ML estimates for possibly hypothetical materials:

Q: What does ML-DFT (r2SCAN) give for Ni5InSb in P4/mmm?
A: The optical absorption per unit volume of a small spherical particle in water between 700 and 1350 nm is 3.33 μm²/μm³.

Task: estimate the ML-r2SCAN+U result for NaCeV2O7 in Pnma.
Answer: logarithmic volume derivative of the magnetic moment 0.07